Surrogate-model predictions

| crystal | functional | remark | work of separation [J/m²] |
|---|---|---|---|
| interface between Cu3Au(111) and Ta2O5(111) (B-type pentoxide type) | surrogate r2SCAN+rVV10 | this method failed a lab check: a work of adhesion's change between two substrates | 0.85 |
| I4/mmm Y2BiO2(101) on P63/mmc Pm(0001) | surrogate r2SCAN+rVV10 | - | 1.74 |
| Fm-3m ScSe(100) on P6/mmm SrPd5(10-10) | surrogate r2SCAN+rVV10 | - | 2.83 |
| hexagonal TaB2(0001) deposited on rhombohedral Y2C(10-14) | surrogate r2SCAN+rVV10 | - | 3.09 |
| Immm Nb3B4(001) on Immm Li2PdO2(011) | surrogate r2SCAN+rVV10 | this method failed a lab check: work of separation | 3.18 |
| orthorhombic Cu3Ge(001) deposited on L12 HfIr3(110) | surrogate r2SCAN+rVV10 | - | 3.9 |
| orthorhombic Ag3Sn(001) deposited on orthorhombic FeAl3Si2(100) | surrogate r2SCAN+rVV10 | - | 1.75 |
| Pm-3m PrCd(100) on P4/nmm PaAs2(001) | surrogate r2SCAN+rVV10 | - | 2.17 |